Predictions of a model fitted to DFT for real and hypothetical materials (not calculations).

- AgZn2AlS4 (P321): ML-r2SCAN+rVV10 mean lattice thermal conductivity with one isotope of each element at 300 K by the Boltzmann equation in r2SCAN 2.37 W/(m K)
- SrPd2Ag3 (P6/mmm), (10-11) surface: ML-r2SCAN work function 3.85 eV
- Tl on Ge(111): ML-r2SCAN with HSE06 band edges (remark: this method failed a lab check) electron barrier 0.68 eV
- bilayer ZrTe2: ML-r2SCAN+rVV10 (remark: this method failed a lab check) work of separation 0.323 J/m²
- amorphous Si95Ca5 oxynitride with 83% N: ML-r2SCAN with HSE06's shift (remark: a learned potential made the glass; this method failed a lab check) predicted Tauc gap 4.68 eV
- two-layer GaGeTe slab: ML-r2SCAN+rVV10 (remark: this method failed a lab check) work of separation 0.251 J/m²
- Ti2TaN3 (Pnma), neutral N vacancy, N-rich: ML-r2SCAN formation energy 2.37 eV
- Sb7Ir49W8 (Fm-3m): ML-r2SCAN predicted band gap 0.00 eV
- MgAu2GeS4 (P-42c), (001) surface plane: ML-r2SCAN+rVV10 surface energy 0.31 J/m2
- Y5S2 (C2/c): ML-PBEsol bulk modulus 62 GPa
- MoCr47C48 (P-62m), (10-10) surface plane: ML-r2SCAN adsorption energy of NH3 by r2SCAN -1.42 eV
- Ba2NbN3 (Cmce): ML-r2SCAN mean lattice thermal conductivity with one isotope of each element at 300 K by the Boltzmann equation in r2SCAN 1.77 W/(m K)